Properties predicted by machine learning for known or invented materials (not first-principles results)

Formula & Space group & Method & Intrinsic resistivity at 300 K [uOhm cm] \\
\hline
AlGe & Pnma & ML-GGA-PBEsol & 17.5 \\
intermetallic La$_2$Al$_2$In$_3$Pd$_{10}$ & Pnma & ML-r²SCAN & 37.0 \\